# Estimates from a network trained on simulations (not calculations)

With ML-r2SCAN with HSE06 band edges, we obtain for VPd2 on AlGaSb2(110) (remark: this method failed a lab check) an n-SBH of 0.48 eV.

Calculations on β-Al1.25In0.5Ga0.25O3/β-Ga2O3 on β-Al1.25In0.25Ga0.5O3(−201) with an ML model of a dielectric-dependent hybrid + SOC (remark: this method failed a lab check) yield a barrier height for holes going from β-Al1.25In0.5Ga0.25O3 to β-Ga2O3 of 0.14 eV.

Calculations on ZnPSeS2 in C2/m, monoclinic with ML-r2SCANh yield an electronic part of the relative permittivity (ε_el) of 6.05.

Calculations on Ni24ZnSr23O72 in Cm, monoclinic with ML-r2SCAN+U yield an estimated band-gap energy of 1.62 eV.